Within ML-r²SCAN+rVV10, the Co<sub>4</sub>Te<sub>3</sub>Ir<sub>4</sub>S<sub>10</sub> (40-1) surface in C2/m, no. 12 is found to have a WF of 5.20 eV.
the Sr<sub>0.5</sub>Pb<sub>0.5</sub>HfO<sub>3</sub>/CaZr<sub>0.75</sub>Ti<sub>0.25</sub>O<sub>3</sub> heterojunction, coherently strained to (001)-oriented BaTiO<sub>3</sub> was studied in an ML model of a dielectric-dependent hybrid with spin–orbit coupling (remark: this method failed a lab check), where its CBO (CaZr<sub>0.75</sub>Ti<sub>0.25</sub>O<sub>3</sub> relative to Sr<sub>0.5</sub>Pb<sub>0.5</sub>HfO<sub>3</sub>) equals -0.04 eV.
Within ML-r²SCAN+rVV10, In (101) on PdSi (011) (remark: this method failed a lab check) is found to have an ideal work of separation (W<sub>sep</sub>) of 1.62 J m⁻².
a film of tetragonal Ta<sub>2</sub>Si (112) on tetragonal Cu<sub>2</sub>ZnGeSe<sub>4</sub> (001) was studied in ML-r²SCAN+rVV10 (remark: this method failed a lab check), where its separation work equals 2.58 J m⁻².